| Compound | Space group | System | Method | Remark | Result |
|---|---|---|---|---|---|
| In3AlO6 | R-3 | Si on Al's site | ML-HSE06 | further charges may be stable | donor level (1+/0) above Ev 3.3 eV |
| Zr | P6/mmm | dilute Mn impurity | ML-r2SCAN | - | solution energy E_sol (elemental solute reference) 0.4 eV |
| Mn3Bi | Cmcm | (010) surface | ML-r2SCAN | - | work function Φ 4.1 eV |
| Ni(O2)F | C2221 | - | ML-r2SCAN+U | - | ΔEf -1.0 eV atom⁻¹ |
| Sb5As2S4 | P2/m | - | ML-r2SCAN | - | shear modulus 11 GPa |
| amorphous Si77Ca23 oxynitride with 28% N | - | - | ML-r2SCAN | a learned potential made the glass | static dielectric constant ε0 8 |
| HfMoC (100) surface | P4/nmm | - | an ML model of the study of adsorption in HSE06 (starting from r2SCAN's structures) | - | DFT-HSE06 adsorption energy of atomic oxygen -2.6 eV |
| SiGe3 channel with a SiO1.22N0.52 dielectric | - | - | ML-r2SCAN with hybrid band edges | a learned potential made the glass; this method failed a lab check | conduction-band offset ΔEc (barrier for electrons) 3.4 eV |
| KF(100) (Fm-3m)/SrMg2As2(10-11) (P-3m1) interface | - | - | ML-r2SCAN+rVV10 with HSE06 band edges | - | barrier height for holes going from KF to SrMg2As2 -5.9 eV |
| Ba2AlPt4Ge3 | P-4m2 | - | ML-r2SCAN | - | Drude plasma energy ħΩ_p 4.3 eV |
| Ga₃Ag₃S₄Se₂ | C2 | substitutional dysprosium on the silver site | ML-r2SCAN+rVV10 with HSE06 band edges | further charges may be stable; 4f levels left out | donor level (1+/0) above Ev 1.8 eV |
| Cs3MnCrO7 | Cm | - | ML-r2SCAN+rVV10 | - | ΔEf -2.0 eV atom⁻¹ |
| Li2RbRhF6 | Fm-3m | - | ML-r2SCAN | - | electron effective mass 3 m_e |
| glassy 58SnO2–18.3In2O3–23.7GeO2 (mol%) | - | - | ML-r2SCAN | a learned potential made the glass | static dielectric constant ε0 14 |
| glassy 83.7SiO2–16.3Y2O3 (mol%) | - | - | an ML model of a learned potential | - | ρ 3.0 g/cm3 |
| YNi4P2 | P42/mnm | - | ML-r2SCAN | - | ΔEf -0.8 eV atom⁻¹ |
| Ru | P63/mmc | dilute Mn impurity | ML-r2SCAN | - | solution energy E_sol (elemental solute reference) 0.1 eV |
| Ca2Sn | Pnma | La_Ca, in the growth that favours it most | ML-r2SCAN with HSE06 band edges | further charges may be stable | E_form (EF at midgap) 0.1 eV |
| glassy Si51N21H28 (ρ = 2.024 g/cm³) | - | - | ML-r2SCAN+rVV10 | a learned potential made the glass | E-modulus 80 GPa |
| glassy Ge22Si23Se50Zn5 | - | - | ML-r2SCAN+rVV10 | a learned potential made the glass | formation energy per atom -0.2 eV atom⁻¹ |
| Ca5Ir3O12 | P-62m | - | ML-r2SCAN | without LO-TO splitting | highest-frequency Γ mode without LO–TO splitting 691 1/cm |
| Pnma SrHfO3(010) on I41/amd ZrSiO4(100) | - | - | ML-r2SCAN+rVV10 | this method failed a lab check | work of separation 1.7 J m⁻² |
| TiNi2Bi | P4/mmm | - | ML-r2SCAN | - | bulk elastic modulus 89 GPa |
| AgHf4TiCo5Ba4Te2 | P3m1 | - | ML-r2SCAN | - | ΔEf -0.4 eV atom⁻¹ |
| Pd4Pt3Zn2 (20-1) surface | C2/m | - | an ML model of the study of adsorption in HSE06 (starting from r2SCAN's structures) | - | adsorption energy E_ads of CO calculated with the HSE06 hybrid functional -1.9 eV |
| TiBeGe | P-6m2 | - | ML-r2SCAN | - | ρ(300 K) 18 μΩ-cm |
| Ba4AsNSe | P-1 | - | ML-r2SCAN | - | effective hole mass 1.1 m_e |
| ZrZn2Si | P4/mmm | - | ML-r2SCAN | - | shear modulus 77 GPa |
| Sr3LaTi2O8 | P1 | - | ML-r2SCAN+U | - | bulk elastic modulus 131 GPa |
| AgZr15O32 (010) surface | P1 | - | ML-r2SCAN | - | ionization energy 6.3 eV |
| glassy Ge33Se53Te14 | - | - | ML-r2SCAN | a learned potential made the glass | static dielectric constant ε0 11 |
| amorphous Bi21As18Se61 | - | - | ML-r2SCAN+D3 | a learned potential made the glass | formation energy per atom -0.2 eV atom⁻¹ |